Machine-learning estimates, not calculations

Crystal, Functional, Remark, Interfacial work of separation [J/m^2]
hexagonal titanium(0001)/bcc potassium(110) interface, ML-estimated r2SCAN+rVV10, -, 0.92
Pnma Ni3B(010) on C2/c Cu6Sn5(110), ML-estimated r2SCAN+rVV10, -, 3.71
CsCl-type PrCd(111)/AlB2-type yttrium disilicide (10-11) interface, ML-estimated r2SCAN+rVV10, -, 1.98
orthorhombic SrCaSn(001)/tetragonal Ba₂TiSi₂O₈(100) interface, ML-estimated r2SCAN+rVV10, -, 1.75
bcc tantalum(100)/orthorhombic indium(I) iodide (001) interface, ML-estimated r2SCAN+rVV10, this method failed a lab check: work of separation, 1.55
B₂₇-TiB(210)/bcc lithium(110) interface, ML-estimated r2SCAN+rVV10, -, 1.85
P63/mmc Nb2AlC(0001) on Pm-3m VIr3(110), ML-estimated r2SCAN+rVV10, -, 6.34
hexagonal samarium(0001)/hexagonal Ba₄Ta₂O₉(0001) interface, ML-estimated r2SCAN+rVV10, this method failed a lab check: work of separation, 0.73
P-3m1 HfS2(0001) on P63mc GaN(0001)A, ML-estimated r2SCAN+rVV10, -, 1.34
hexagonal rhenium(10-10)/MoSi2-type OsAl₂(001) interface, ML-estimated r2SCAN+rVV10, this method failed a lab check: work of separation, 3.85
bcc niobium(100)/fcc palladium(111) interface, ML-estimated r2SCAN+rVV10, -, 4.79
magnesium(0001)/shcherbinaite-type vanadium pentoxide (001) interface, ML-estimated r2SCAN+rVV10, this method failed a lab check: a work of adhesion's change between two substrates, 2.73
cubic potassium tantalate (110)/rhombohedral RbNdSe₂(10-11) interface, ML-estimated r2SCAN+rVV10, -, 0.6
P21/m MoTe2(001) on Pnnm PtO2(010), ML-estimated r2SCAN+rVV10, this method failed a lab check: work of separation, 0.53
Imm2 Cu2SnTe3(101) on Pbca ZnSb(001), ML-estimated r2SCAN+rVV10, this method failed a lab check: work of separation, 0.7
Cu₃Au(111)/β-NaFeO2-type lithium gallate (100) interface, ML-estimated r2SCAN+rVV10, this method failed a lab check: a work of adhesion's change between two substrates, 1.55
Cmcm BaPd(010) on Pmn21 Te2SO7(010), ML-estimated r2SCAN+rVV10, this method failed a lab check: work of separation, 0.87
Cu3Au(111) on CaF2(110) (fluorite structure), ML-estimated r2SCAN+rVV10, this method failed a lab check: a work of adhesion's change between two substrates, 0.55
tetragonal ditantalum boride (101)/orthorhombic Ta₅B₆(010) interface, ML-estimated r2SCAN+rVV10, -, 5.34
trigonal Ni₂In₃(0001)/cubic tantalum nitride (100) interface, ML-estimated r2SCAN+rVV10, -, 1.46
hexagonal molybdenum monocarbide (10-10)/hexagonal YCu₅(10-10) interface, ML-estimated r2SCAN+rVV10, -, 3.79
Pm-3m ScRh3(110) on R-3m PdCoO2(0001), ML-estimated r2SCAN+rVV10, -, 4.28
barium(110)/B-terminated aluminium diboride-type magnesium diboride (10−14) interface, ML-estimated r2SCAN+rVV10, "this method has passed no lab check, and failed one on pairs that react", 1.59
hexagonal PtSn(10-10)/monoclinic Bi₂In₄S₉(001) interface, ML-estimated r2SCAN+rVV10, this method failed a lab check: work of separation, 1.02
trigonal calcium iodide (0001)/tetragonal Rb₂HgO₂(101) interface, ML-estimated r2SCAN+rVV10, -, 0.14
fcc gold(110)/hexagonal Sc₅Si₃(0001) interface, ML-estimated r2SCAN+rVV10, -, 3.99
rhombohedral copper aluminum oxide (11-20)/rhombohedral gallium fluoride (10-14) interface, ML-estimated r2SCAN+rVV10, -, 1.35
R-3m RbSmS2(0001) on Fm-3m Rb2PbCl6(111), ML-estimated r2SCAN+rVV10, -, 0.54
tetragonal molybdenum disilicide (101)/trigonal Ti₆O(0001) interface, ML-estimated r2SCAN+rVV10, -, 4.41
Cmcm Pd3Te2(021) on P6/mmm LaGa2(0001), ML-estimated r2SCAN+rVV10, -, 2.7
orthorhombic ruthenium diphosphide (101)/2H-AgAlO₂(10-10) interface, ML-estimated r2SCAN+rVV10, -, 1.29
hexagonal Pd₂Ge(10-10)/β-W(110) interface, ML-estimated r2SCAN+rVV10, -, 4.23